compound & space group & method & remark & result \\
\hline
Na5Er5Mg2Cd3Te15 & P-31m & ML-r2SCAN+rVV10 & without LO-TO splitting & highest optical phonon frequency at Γ 220 1/cm \\
Ba3Sn3Te3O2F5 & P-4m2 & ML-r2SCAN+rVV10 & - & incompressibility 49 GPa \\